Estimates from a network trained on simulations for materials that may not exist (not calculations):

At the ML-r2SCAN+rVV10 level, MgTeO₃·6H₂O in R3 shows a mdh* of 13.0 m_e.
According to ML-r2SCAN+U, Rb2CaZnF6 in Fm-3m has a mdh* of 16.3 m_e.
According to ML-r2SCAN+rVV10, FrAuBr2Cl in I4/mmm has a mdh* of 0.76 m_e.
According to ML-r2SCAN+U+rVV10, MnF₆ in C2/c has a mdh* of 12.0 m_e.
At the ML-r2SCAN+U level, Mg₂Mn₄P₆Ir₂O₂₅ in P312 shows a mdh* of 8.2 m_e.
According to ML-DFT (r2SCAN), CaThS3 in Pnma has a mdh* of 1.46 m_e.
According to ML-r2SCAN+rVV10, Fr₂Cs₄Na₃In₃As₆ in Ibam has a mdh* of 2.25 m_e.
According to ML-r2SCAN+rVV10, C₁₆H₂₄I₂V₂O₄ in P1̄ has a mdh* of 9.6 m_e.
According to ML-DFT (r2SCAN), Na₂Li₂BeCl₆ in R3̄c has a mdh* of 6.7 m_e.
According to ML-r2SCAN+rVV10, SrNaCrTe₃ in P2₁/m has a mdh* of 1.13 m_e.
According to ML-r2SCAN+rVV10, Mg₁₂SnTe₉Se₃O₃ in Imm2 has a mdh* of 1.85 m_e.
At the ML-DFT (r2SCAN) level, K₄(O₂)₆Br in Im3̄ shows a mdh* of 4.3 m_e.
At the ML-r2SCAN+rVV10 level, C₂H₃KO₃ in P2₁/c shows a mdh* of 12.1 m_e.
At the ML-DFT (r2SCAN) level, Rb3CrH6 in Fm-3m shows a mdh* of 44 m_e.
According to ML-r2SCAN+rVV10, Hf₂TiO₆ in P2₁/c has a mdh* of 4.4 m_e.
At the ML-r2SCAN+rVV10 level, lanthanum diarsenide in Pc shows a mdh* of 1.15 m_e.